# A fitted model's guesses

orthorhombic AlNbO4 (space group Pna21) by ML-r2SCAN -> reflectance below the gap 0.135
ZrBeZn2SiO7 (space group P63) by ML-r2SCAN -> reflectance below the gap 0.099
AcTaO4 (space group C2/c) by ML-r2SCAN -> reflectance below the gap 0.115
monoclinic CoLi2GeS4 (space group Pc) by ML-HSE06 -> reflectance below the gap 0.133
orthorhombic LiK3P2O7 (space group C2221) by ML-r2SCAN -> reflectance below the gap 0.0436
tetragonal WCo2Se4 (space group P-42m) by ML-r2SCAN and r2SCAN+rVV10 -> reflectance below the gap 0.267
orthorhombic RbK7Ge4O12 (space group Pna21) by ML-r2SCAN -> reflectance below the gap 0.0546
tetragonal CdTaSbH2O6 (space group P4mm) by ML-HSE06 -> reflectance below the gap 0.110